ML-r2SCAN+rVV10 with HSE06 band edges gives the Ag(100)/antimonene monolayer contact (remark: this method failed a lab check) an electron barrier of 0.6 eV.
ML-r2SCAN+rVV10 with HSE06 band edges predicts that the TiC(100)/BiOI monolayer contact (remark: this method failed a lab check) has an electron barrier of -0.2 eV.